Learned estimates of DFT results for known or invented materials (not simulated directly).

Crystal & Space group & Case & Theory & Remark & Result \\
\hline
Fe1 Hf1 In2 Pb2 Pd12 & Cm & - & ML-DFT-r2SCAN & - & predicted energy band gap 0.00 eV \\
C$_{16}$H$_{13}$BrO$_{2}$S & P$\bar{1}$ & - & ML-r2SCAN+rVV10 & - & hole effective mass 8.6 m₀ \\
Ba1 Ce4 Mo1 O15 Sr3 & Pm & - & ML-DFT-r2SCAN & - & static dielectric constant 32.8 \\
Ba1 Ge6 Mo2 & C2/m & - & ML-DFT-r2SCAN & - & plasma energy ħω_p 1.77 eV \\
Rb1 Se1 Te1 Y1 & R3m & (0001) surface & ML-r2SCAN+rVV10 & - & γ$_{surf}$ 0.56 J m-2 \\
Ge1 Ho2 O5 & C2/c & - & ML-DFT-r2SCAN & - & modulus of elasticity in shear 53 GPa \\
Ga1 Mg3 Na3 O8 Zr1 & P4$_{2}$/mnm & - & ML-DFT-r2SCAN & - & predicted energy band gap 3.65 eV \\
3C-SiC(001) covered by ZrIr$_{3}$ & - & - & ML-DFT-r2SCAN & - & interfacial energy 1.69 J m-2 \\
Cu1 Ga1 Mg1 Pt1 & I$\bar{4}$m2 & - & ML-DFT-r2SCAN & - & plasma energy ħω_p 7.15 eV \\
ZnMgAlSi2N5 & P1 & - & ML-DFT-r2SCAN & - & E$_{form}$ -1.23 eV per atom \\
Co1 Pd1 Rh2 Sc4 & R$\bar{3}$m & - & ML-DFT-r2SCAN & - & plasma energy ħω_p 3.87 eV \\
Si-Ca-Al-O-N glass (cation ratio Si:Ca:Al = 53:43:4, N/(N+O) = 0.31) & - & - & ML-r2SCAN+rVV10 & a learned potential made the glass & elastic modulus (E) 99 GPa \\
In5 K3 Te6 & I4$_{1}$/amd & (1 1 8) surface & ML-DFT-r2SCAN & - & E$_{vac}$ − E$_{VBM}$ 4.30 eV \\
Al1 B2 Ca2 Rh5 & P4/mbm & (3 1 0) surface & ML-DFT-r2SCAN & - & work function φ 3.62 eV \\
Al3 Br12 Cs2 Li1 & R$\bar{3}$m & Br-site vacancy & ML-DD-RSH-CAM & further charges may be stable & E(0/1−) - E$_{VBM}$ 5.21 eV \\
GaAs(001) covered by ReSi & - & - & ML-DFT-r2SCAN & - & interfacial energy 1.70 J m-2 \\